Estimates from a network trained on simulations for real and hypothetical materials.

Calculations on the lanthanum gallate/Sr0.5Pb0.5Sn0.75Ge0.25O3 heterojunction (substrate: La0.5Bi0.5AlO3(001)) with an ML model of a dielectric-dependent hybrid with spin–orbit coupling (remark: this method failed a lab check) yield a valence band offset Ev(LaGaO3) − Ev(Sr0.5Pb0.5Sn0.75Ge0.25O3) of -0.73 eV. With ML-r2SCAN+rVV10, we obtain for YTe5 (P-1) a predicted band gap of 0.00 eV.